Surrogate-model predictions

InGaZnO4 (space group P2/m), nearest-neighbor pair of sodium at a zinc site and indium replacing a gallium atom, an ordered alloy; surrogate HSE06; energy gain upon In_Ga(0) + Na_Zn(-1) → In_Ga–Na_Zn(-1): -0.01 eV
β-Si3N4, O at a N site beside Cd in place of one Si atom; ML-predicted HSE06; binding energy of the pair in charge state +1: 1.1 eV
tetragonal SrTiO3 (space group I4/mcm), Zn in place of one Ti atom beside Ta on the Ti site; estimated HSE06; binding energy (Fermi level at the conduction band's bottom): 0.05 eV
sinoite (Si2N2O), V_O-K_i complex; ML-estimated HSE06; association energy for v_O(0) + K_i(+1) → v_O–K_i(+1): 0.64 eV
cubic diamond (C), 1NN complex of substitutional N on the C site with a single Sr atom replacing C; ML-estimated HSE06; binding energy of the 0 complex: 4.34 eV
quartz (SiO2) (space group P3221), P_O-V_Si pair; ML-HSE06; binding energy evaluated at the valence band's top: 11.7 eV
cuprite Cu2O, Sn at a site normally held by Cu directly beside the Y-on-Cu substitution; estimated HSE06; equilibrium binding energy at the valence band's top: -0.86 eV
zinc-blende BAs, single Ba atom replacing B as a nearest neighbour of Si occupying one As site; ML-HSE06; energy gain upon Ba_B(+1) + Si_As(-1) → Ba_B–Si_As(0): 1.02 eV
monoclinic HfO2, complex of a Nb_Hf substitution and interstitial F; estimated HSE06; binding energy of the +1 complex: -0.02 eV
zinc-blende GaAs, C_As substitutional defect as a nearest neighbour of Be at an interstitial site; estimated HSE06; binding energy (positive if they attract) (Fermi level at the conduction band's bottom): 0.55 eV
zincite (ZnO), 1NN complex of the S-on-O substitution with C occupying one O site; ML-predicted HSE06; binding energy (positive if they attract) (Fermi level at the conduction band's bottom): 0.24 eV
3C-SiC, nearest-neighbour pair of As substituting for Si and substitutional Cl on the C site; surrogate HSE06; stabilization energy of the pair in As_Si(+1) + Cl_C(+1) + e⁻ → As_Si–Cl_C(+1): 0.85 eV